Neural-network predictions for possibly hypothetical materials (not simulated directly)

Formula, Symmetry, System, Theory, Remark, Result
Sr2Cd6In, Cmcm, (100) face, ML-r2SCAN meta-GGA, -, surface energy 0.68 J/m²
Hf8Ni21, Cmce, -, ML-r2SCAN meta-GGA, -, bulk modulus 197 GPa
NbC(100)/LiNbO3(11-20) stack, -, -, ML-r²SCAN+rVV10, this method failed a lab check, work of separation 1.50 J/m²
TiN(001) coating on SnO2(101) (rutile structure), -, -, ML-r²SCAN+rVV10, this method failed a lab check, work of separation 2.23 J/m²
Y6Al2Sn, Immm, (012) face, ML-RPBE, -, adsorption energy of OOH by RPBE 1.15 eV
EuHgSn, P63mc, "Eu migration by the interstitial mechanism, path: the easiest", ML-r²SCAN on a learned potential's paths, -, migration barrier 1.26 eV
K6Sr8O11, P-1, -, ML-r2SCAN meta-GGA, -, static dielectric constant 13.8
MgCrCo2B2, Pmn21, (010) surface, ML-r2SCAN meta-GGA, -, surface energy 1.98 J/m²
RbAg3Al2, P6/mmm, -, ML-r2SCAN meta-GGA, -, estimated band gap 0.00 eV
Mn3Cr(PO4)4, Pm, -, ML-r²SCAN+U, without LO-TO splitting, highest zone-center phonon frequency 1200 cm⁻¹
"Si–Sc–O–N glass (32.8 at.% Si, 2.5 at.% Sc, 55.7 at.% O and 9.1 at.% N)", -, -, an ML model of a learned potential, -, density 2.42 g/cm³
Mg5MnSb4, P6322, -, ML-r²SCAN+rVV10, -, estimated band gap 0.59 eV